Q: What does an ML model of a dielectric-dependent hybrid + SOC give for β-Al1.25In0.25Ga0.5O3/β-Al0.75In0.5Ga0.75O3 on β-Ga2O3(001) (remark: this method failed a lab check)?
A: The conduction band discontinuity ΔE_c (positive if higher in β-Al0.75In0.5Ga0.75O3) is -0.60 eV.

Q: What does an ML model of a learned potential give for amorphous Ga0.49Se0.51?
A: The mass density is 4.43 g/cm³.

Q: What does ML-r2SCAN give for a dilute Mn solute in Rh (Fm-3m)?
A: The enthalpy of dissolution of the solute from its elemental form is -0.84 eV.

Q: What does ML-r2SCAN give for tetragonal TiGa2Si4Pd2Pt17 (No. 115)?
A: The shear modulus G is 79 GPa.

Task: estimate the ML-r2SCAN+rVV10 result for the tetragonal Cs2GaH2 (105) surface (No. 139).
Answer: workfunction 1.80 eV

Q: What does ML-r2SCAN+rVV10 give for Cmcm ZrGe2(001) on Fd-3m C(111) (remark: this method failed a lab check)?
A: The work of separation is 4.23 J/m^2.

Q: What does ML-r2SCAN+rVV10 give for the (100) surface of Pb3SI3Br (P21/m) (from the bulk band edges)?
A: The VBM depth below vacuum is 6.35 eV.

Task: estimate the ML-r2SCAN+rVV10 result for antiperovskite Sr3GeO (No. 62).
Answer: compression modulus 51.6 GPa

Task: estimate the ML-r2SCAN result for CaMg6Ag4 (P-6m2).
Answer: E_form -0.14 eV atom⁻¹

Q: What does ML-r2SCAN with HSE06 band edges give for a HfH2/SiGe(001) Schottky contact (remark: this method failed a lab check)?
A: The Schottky barrier Φ_n is 0.49 eV.

Q: What does ML-r2SCAN give for the monoclinic H23C28N5O14 (010) surface (No. 8)?
A: The specific surface energy is 0.12 J/m^2.

Q: What does ML-r2SCAN give for rhombohedral Zr3TaRu4 (No. 166)?
A: The shear modulus G is 79 GPa.

Q: What does ML-r2SCAN give for MgMoW2C4 (P-3m1)?
A: The E_form is -0.11 eV atom⁻¹.

Task: estimate the ML-r2SCAN result for crystalline Pt3Tc on top of amorphous HfO2, interfacial oxygen 2 nm⁻² (remark: a learned potential made the glass; this method failed a lab check).
Answer: eWF 5.31 eV

Q: What does ML-r2SCAN give for the monoclinic Be5O5H (110) surface (No. 8)?
A: The specific surface energy is 1.02 J/m^2.

Task: estimate the ML-r2SCAN+rVV10 with HSE06 band edges result for orthorhombic SrN6(001) with a hexagonal Pr(0001) overlayer (remark: this method failed a lab check; 4f levels left out).
Answer: Schottky barrier Φ_n 0.90 eV

Task: estimate the ML-HSE06 result for the Se_P defect in triclinic AgP15 (No. 2) (remark: further charges may be stable).
Answer: transition level ε(0/1-) measured from the VBM 1.34 eV

Q: What does ML-r2SCAN give for tetragonal NaSc6TiCo2Se10 (No. 139)?
A: The estimated band-gap energy is 0.00 eV.

Task: estimate the ML-r2SCAN result for BaCuAl (P4/nmm).
Answer: compression modulus 20.7 GPa

Task: estimate the ML-r2SCAN result for Y2Re3In (R-3m).
Answer: plasma energy 3.69 eV

Task: estimate the ML-r2SCAN+U result for orthorhombic Y3Bi5O12 (No. 67).
Answer: valence-band hole effective mass 2.65 mₑ

Task: estimate the ML-r2SCAN result for tetragonal Y2AuBe7 (No. 115).
Answer: shear modulus G 46.2 GPa

Q: What does ML-r2SCAN+rVV10 with HSE06 band edges give for cubic InAs(100) with a tetragonal ZrS(001) overlayer (remark: this method failed a lab check)?
A: The Schottky barrier Φ_n is -0.42 eV.

Q: What does ML-r2SCAN give for amorphous Hf0.5Al0.28Ta0.18Sr0.04O1.91 (remark: a learned potential made the glass)?
A: The DC dielectric constant is 16.0.